(10$\bar{1}$1)-oriented Tc$_4$Os$_2$CN surface (P$\bar{6}$m2, hexagonal) by ML-LDA → work function 5.11 eV